# Approximate values from a learned model (not simulated directly)

Ta–Y–La–O glass (23.3 at.% Ta, 6.1 at.% Y, 1.2 at.% La and 69.3 at.% O)
functional: ML-r2SCAN+rVV10
remark: a learned potential made the glass
E: 94 GPa

GaAsTeSe glass (atomic ratio Ga:As:Te:Se = 21:17:52:10)
functional: ML-r2SCAN+rVV10
remark: a learned potential made the glass
E: 23 GPa

MoTiWB glass (atomic ratio Mo:Ti:W:B = 47:8:4:41)
functional: ML-r2SCAN
remark: a learned potential made the glass; the modulus is about 15% above a fully relaxed glass's
E: 266 GPa

FeCoB glass (atomic ratio Fe:Co:B = 59:7:34)
functional: ML-r2SCAN
remark: a learned potential made the glass; the modulus is about 15% above a fully relaxed glass's
E: 214 GPa